Values estimated by a neural network for possibly hypothetical materials.

[ML-r2SCAN with HSE06 band edges] CsTaY2O6 in Pmn21, W on Ta's site (remark: further charges may be stable): charge-state transition level (0/-1) referenced to the VBM = 4.53 eV
[ML-r2SCAN+rVV10 with HSE06 band edges] RaSi2P2 in P42mc, P vacancy (remark: further charges may be stable): charge-state transition level (0/-1) referenced to the VBM = 1.05 eV
[ML-r2SCAN+rVV10 with HSE06 band edges] Cs2PbSnBi2 in Pnma, orthorhombic, interstitial Pb (Pb_{i}) (remark: further charges may be stable): charge-state transition level (0/-1) referenced to the VBM = 1.01 eV
[ML-HSE06] ZrSe3 in P2_1/m, monoclinic, As on the Se site (As_{Se}) (remark: further charges may be stable): charge-state transition level (0/-1) referenced to the VBM = 0.54 eV
[ML-r2SCAN with HSE06 band edges] Cu2ZnSiSe4 in Pmn2_1, orthorhombic, Cr on the Zn site (Cr_{Zn}) (remark: further charges may be stable): charge-state transition level (0/-1) referenced to the VBM = 1.29 eV
[ML-HSE06] Cu2WO4 in C2/c, monoclinic, O vacancy (V_{O}) (remark: further charges may be stable): charge-state transition level (0/-1) referenced to the VBM = 1.47 eV
[ML-r2SCAN+rVV10 with HSE06 band edges] Cu2CdGeS4 in I-42m, Ni on Ge's site (remark: further charges may be stable): charge-state transition level (0/-1) referenced to the VBM = 0.68 eV
[ML-HSE06] Ca9Ni2Co4O14 in C2/m, monoclinic, Ni on the Co site (Ni_{Co}) (remark: further charges may be stable): charge-state transition level (0/-1) referenced to the VBM = 2.11 eV
[ML-r2SCAN with HSE06 band edges] Sr6TiO8 in Fm-3m, cubic, Li on the Sr site (Li_{Sr}) (remark: further charges may be stable): charge-state transition level (0/-1) referenced to the VBM = 1.08 eV
[ML-DD-RSH-CAM] Cu2InGaS4 in I-4, tetragonal, N on the S site (N_{S}) (remark: further charges may be stable): charge-state transition level (0/-1) referenced to the VBM = 1.47 eV
[ML-r2SCAN+rVV10 with HSE06 band edges] ordered MgBr0.5Cl1.5 in R-3m, rhombohedral, Li on the Mg site (Li_{Mg}) (remark: further charges may be stable): charge-state transition level (0/-1) referenced to the VBM = 1.56 eV
[ML-r2SCAN with HSE06 band edges] BaZn(CO3)F2 in P6_3/m, hexagonal, K on the Ba site (K_{Ba}) (remark: further charges may be stable): charge-state transition level (0/-1) referenced to the VBM = 1.39 eV